However they are worded, all statements below give machine-learned estimates of the named method's results, not calculations or measurements. Some random noise has been added.

Result for the CoSi/SiGe(100) heterointerface hosting an interstitial Zn atom (remark: an idealized interface), ML-r2SCAN meta-GGA level, interfacial segregation energy (energy at the preferred interface site, taking the semiconductor interior as zero): -2.3 eV.
For a system consisting of a single S interstitial at the junction of Yb and SiGe(100) (remark: an idealized interface), the ML-r2SCAN meta-GGA segregation energy (final minus initial energy as the dopant leaves the semiconductor interior for the best interface site) is -6.97 eV.
ML-r2SCAN meta-GGA puts the bulk-to-interface segregation energy for F at an interstitial site located at the Si(111)/Yb₃Ge₅ boundary (remark: an idealized interface) at about -2.4 eV.
What does ML-r2SCAN meta-GGA give for the minimum segregation energy (interface minus semiconductor interior, at the most favourable site) of an interstitial Pd atom where Hf₃Ge₂ (U3Si2 type) meets Si(100) (remark: an idealized interface)? -1.9 eV.
The ML-r2SCAN meta-GGA value of the segregation energy (final minus initial energy as the dopant leaves the semiconductor interior for the best interface site) for the Al (fcc)/Ge(100) heterointerface hosting N at a site normally held by Ge (remark: an idealized interface) is -3.3 eV.
For the best-site segregation energy (interface minus semiconductor interior) for interstitial C where Al (fcc) meets Si(110) (remark: an idealized interface), the ML-r2SCAN meta-GGA value is about -2.17 eV.
